formula  theory  remark  electron barrier [eV]
CaSi on Ge (001)  ML-r2SCAN with HSE06 band edges  this method failed a lab check  0.43